Surrogate-model predictions

- body-centered cubic tungsten (110)/Ca<sub>3</sub>AsN (110): ML-r²SCAN+rVV10 (remark: this method failed a lab check: work of separation) work per unit area to separate the interface into two free surfaces 1.57 J/m2
- hexagonal cadmium sulfide (0001)A/rhombohedral molybdenum disulfide (0001): ML-r²SCAN+rVV10 work per unit area to separate the interface into two free surfaces 0.3 J/m2
- orthorhombic perovskite-structured calcium titanate (100) covered by zirconium (0001): ML-r²SCAN+rVV10 (remark: this method failed a lab check: a work of adhesion's change between two substrates) reversible work per unit area to separate the interface into two free surfaces 2.37 J/m2
- thulium (0001)/platinum monogermanide (001): ML-r²SCAN+rVV10 work per unit area to separate the interface into two free surfaces 3.86 J/m2
- lanthanum oxyfluoride (101)/gallium arsenide (111)A: ML-r²SCAN+rVV10 work per unit area to separate the interface into two free surfaces 1.07 J/m2
- Ca<sub>4</sub>Sb<sub>2</sub>O (001)/lithium hydride (100): ML-r²SCAN+rVV10 work per unit area to separate the interface into two free surfaces 0.38 J/m2
- Pt3Sn(111) on Cu2O(111) (cuprite structure): ML-r²SCAN+rVV10 (remark: this method failed a lab check: a work of adhesion's change between two substrates) reversible work per unit area to separate the interface into two free surfaces 2.27 J/m2
- PrPt<sub>2</sub> (111)/indium monoselenide (0001) (P6<sub>3</sub>/mmc): ML-r²SCAN+rVV10 (remark: this method failed a lab check: work of separation) work per unit area to separate the interface into two free surfaces 1.25 J/m2
- Ti<sub>2</sub>GaN (0001)/silicon ditelluride (10-10): ML-r²SCAN+rVV10 work per unit area to separate the interface into two free surfaces 3.26 J/m2
- titanium dioxide (100) (rutile type) covered by lead (111): ML-r²SCAN+rVV10 (remark: this method failed a lab check: a work of adhesion's change between two substrates) reversible work per unit area to separate the interface into two free surfaces 0.47 J/m2
- Pm-3m MgAu(111) on Pm-3m SrTiO3(110): ML-r²SCAN+rVV10 (remark: this method failed a lab check: work of separation) work per unit area to separate the interface into two free surfaces 1.13 J/m2
- tantalum trisulfide (10-2)/zirconium nitride (100): ML-r²SCAN+rVV10 work per unit area to separate the interface into two free surfaces 1.28 J/m2
- niobium (110)/Ir<sub>3</sub>Si (101): ML-r²SCAN+rVV10 work per unit area to separate the interface into two free surfaces 5.66 J/m2
- dimolybdenum carbide (010)/Hf<sub>2</sub>N<sub>2</sub>S (01-11): ML-r²SCAN+rVV10 (remark: this method failed a lab check: work of separation) work per unit area to separate the interface into two free surfaces 2.73 J/m2
- zirconium carbide (100)/hafnium tritelluride (001): ML-r²SCAN+rVV10 work per unit area to separate the interface into two free surfaces 0.71 J/m2
- RbHoS<sub>2</sub> (10-14)/bismuth niobate (010): ML-r²SCAN+rVV10 work per unit area to separate the interface into two free surfaces 0.48 J/m2